A fitted model's guesses for known or invented materials (not first-principles results):

| formula | space group | method | shear modulus of elasticity [GPa] |
|---|---|---|---|
| Fe5Cu6Ni2Pd5Pt6 | No. 187 | ML-DFT-r2SCAN | 70 |
| Mg2MnIr4Ge3 | No. 115 | ML-DFT-r2SCAN | 49 |
| AgCuHgSiSe4 | No. 7 | ML-r2SCAN+rVV10 | 19 |
| GeAu2Pb6 | No. 189 | ML-DFT-r2SCAN | 11 |
| Ba3Li3AgBi4 | No. 160 | ML-r2SCAN+rVV10 | 19 |
| La4S3Bi | No. 194 | ML-DFT-r2SCAN | 37 |
| BaSrNiZnO6 | No. 2 | ML-DFT-r2SCAN | 43 |
| La31Ti | No. 139 | ML-DFT-PBEsol | 14 |
| AcMgAl3 | No. 156 | ML-DFT-r2SCAN | 38 |
| Y8Sc7CrO24 | No. 9 | ML-r2SCAN+rVV10 | 80 |
| Ca8Co2Cu2AgSn10 | C2/m | ML-DFT-r2SCAN | 32 |
| IrC | No. 12 | ML-DFT-r2SCAN | 113 |
| BeTaC2 | R-3m | ML-DFT-r2SCAN | 106 |
| CaSeO4 (calcium selenate) | No. 62 | ML-r2SCAN+U | 29 |
| Cs2MgBeAs2 | No. 72 | ML-DFT-r2SCAN | 15 |
| Ba5YPaO10 | No. 139 | ML-r2SCAN+U | 44 |
| Sr3Mg9Cu4Pt2 | P-3m1 | ML-DFT-r2SCAN | 21 |
| La2RhSi | No. 38 | ML-DFT-r2SCAN | 15 |
| Zn6Te2RuRh3 | Pm | ML-DFT-r2SCAN | 40 |
| GdY35N36 | No. 156 | ML-DFT-r2SCAN | 99 |
| NaMgAu5 | No. 119 | ML-DFT-r2SCAN | 26 |
| Cu24Ti4OsMo3Se32 | No. 121 | ML-DFT-r2SCAN | 21 |
| Rb3LaF6 | No. 14 | ML-DFT-r2SCAN | 10 |
| In5Sb3Se3 | No. 8 | ML-DFT-r2SCAN | 16 |